Machine-learning estimates, not calculations

Calculations on Pnma SrZrO3(001) on Pm-3m CsPbCl3(100) with estimated r2SCAN+rVV10 yield an interface separation energy of 0.87 J/m^2.

Calculations on Nb(110) on KCl(001) (rock salt structure) with estimated r2SCAN+rVV10 (remark: this method failed a lab check: a work of adhesion's change between two substrates) yield a work of interfacial separation per unit area of 0.41 J/m^2.

Calculations on monoclinic NbTe₂(10-1) on an orthorhombic Ba₂ZnBi₂(010) substrate with estimated r2SCAN+rVV10 (remark: this method failed a lab check: work of separation) yield an interface separation energy of 0.57 J/m^2.

With estimated r2SCAN+rVV10, we obtain for Al(001) on HfO2(110) (polar orthorhombic hafnia structure) (remark: this method failed a lab check: a work of adhesion's change between two substrates) a work of interfacial separation per unit area of 1.58 J/m^2.

With estimated r2SCAN+rVV10, we obtain for cubic CsBr(100) on a cubic SrZrO₃(110) substrate an interface separation energy of 0.61 J/m^2.

Calculations on cubic C(100) on a rhombohedral NdAlO₃(11-20) substrate with estimated r2SCAN+rVV10 yield an interface separation energy of 1.82 J/m^2.

With estimated r2SCAN+rVV10, we obtain for tetragonal Ta₅Ge₃(110) on an orthorhombic NiSi(111) substrate an interface separation energy of 4.02 J/m^2.

Calculations on Cmcm ZrTe5(010) on Pm-3n V3Ge(110) with estimated r2SCAN+rVV10 yield an interface separation energy of 2.78 J/m^2.

Calculations on β-BeO₂H₂(001) on a trigonal HfSe₂(0001) substrate with estimated r2SCAN+rVV10 yield an interface separation energy of 0.24 J/m^2.

With estimated r2SCAN+rVV10, we obtain for fluorite ThO₂(111) on a cubic GaAs(111)B substrate an interface separation energy of 0.97 J/m^2.

With estimated r2SCAN+rVV10, we obtain for V(110) bonded to YF₃(010) (remark: this method failed a lab check: a work of adhesion's change between two substrates) a work of interfacial separation per unit area of 0.76 J/m^2.

Calculations on hcp Os(0001) on a hexagonal Nb₅N₆(0001) substrate with estimated r2SCAN+rVV10 yield an interface separation energy of 2.74 J/m^2.

Calculations on hexagonal Ta₂GaC(0001) on a cubic ZrRu(100) substrate with estimated r2SCAN+rVV10 yield an interface separation energy of 5.38 J/m^2.

Calculations on cubic TbHg(111) on a cubic LaNi₂(111) substrate with estimated r2SCAN+rVV10 yield an interface separation energy of 3.04 J/m^2.

With estimated r2SCAN+rVV10, we obtain for rhombohedral KErS₂(0001) on a rhombohedral RbDyO₂(10-14) substrate an interface separation energy of 0.47 J/m^2.

Calculations on Pbcn V2C(110) on Fd-3m Bi2Ir2O7(110) with estimated r2SCAN+rVV10 yield an interface separation energy of 5.3 J/m^2.